The following values are all machine-learning estimates of the named functional's results, rather than calculations or measurements. Some random noise has been added.

Applied to the interface between NiAl (110) and Y-ended aluminium diboride-type YB2 (11-21) containing S at a dose of 4.9e14 cm^-2 (remark: this method has passed no lab check, and failed one on pairs that react), estimated r²SCAN+rVV10 gives the relaxed work of separation (cost per unit area of detaching the film, with the impurity on the more favourable face) as about 1.1 J/m².
The estimated hybrid DFT (HSE06) E$_{b}$ (positive = bound) for neutral defects for the $\mathrm{Cd_{B}}$-$\mathrm{Bi_{As}}$ associate in cubic boron monoarsenide (F$\bar{4}$3m) is 0.3 eV.
The estimated r²SCAN+rVV10 number for the relaxed work of adhesion of the Sn (100)-on-lithium niobate-type LiTaO3 (11-20) interface carrying Mn at a coverage of 1/4 ML (remark: this method failed a lab check: a work of adhesion's change between two substrates) is about 0.4 J/m².
Method: estimated r²SCAN+rVV10; property: separation energy per unit area (after relaxation, impurity kept on the side that minimizes the energy); structure: the Ru (0001)/Si3N4 (10-10) (β-silicon nitride type) boundary decorated with an amount of Cl equivalent to 0.57 ML (remark: this method failed its lab check); value: about 1.16 J/m².
We report the estimated DFT (r2SCAN) bulk-to-interface transfer energy (dopant energy at the best interface site minus that in the semiconductor) for Zn on the Ge sublattice at the interface between PtGa2 and Ge (111) (remark: an idealized interface) as -0.6 eV.
Estimated r²SCAN+rVV10 | the W (110)/Ta-ended TaN (0001) (tungsten carbide type) interface after the addition of a sheet density of 6.2e14 F atoms per cm² (remark: this method has passed no lab check, and failed one on pairs that react) | impurity-modified work of separation | about 2.34 J/m²
For the (P_{Ge}–Ni_{Si}) defect complex in zinc-blende SiGe (long-range-ordered alloy), the E_bind (> 0 is attractive) for neutral pair from neutral constituents expected from estimated hybrid DFT (HSE06) is about 1.5 eV.
